Estimated by a model fitted to DFT

| formula | space group | system | theory | remark | result |
|---|---|---|---|---|---|
| hexagonal BN | - | I_N substitution next to O replacing a N atom | estimated HSE06 | - | complex binding energy for total charge +3 -1.59 eV |
| rutile SnO2 | - | vanadium at an interstitial site paired with scandium incorporated on the tin sublattice | ML-estimated HSE06 | - | binding energy Eb (positive = bound) for neutral defects 3.07 eV |
| zinc-blende CdTe | - | one S atom in place of a host Te atom and one O atom in place of a host Te atom side by side | ML-HSE06 | - | binding energy (positive if they attract) (O_Te(0) + S_Te(0) → O_Te–S_Te(0)) 0.1 eV |
| β-Ga2O3 | - | extra Cu atom between lattice sites with Sn substituting for Ga as its nearest neighbour | ML-HSE06 | - | binding energy in the neutral charge state 0.84 eV |
| α-Al2O3 | - | interstitial Cu next to interstitial H | ML-estimated HSE06 | shallow levels aren't counted | E(0/-2) − E_VBM 7.71 eV |
| InGaAs2 | P-4m2 | W migration by the interstitial mechanism, ordered zinc-blende, charge +2 | ML-estimated HSE06 | - | migration energy 1.06 eV |
| litharge-type SnO | - | Sb interstitial [+1] | estimated r2SCAN | - | migration enthalpy 0.75 eV |
| alpha-quartz SiO2 | P3221 | Li at an interstitial site paired with an interstitial F atom at nearest-neighbour distance | ML-predicted HSE06 | shallow levels aren't counted | transition level above valence band (+1/0) 0.77 eV |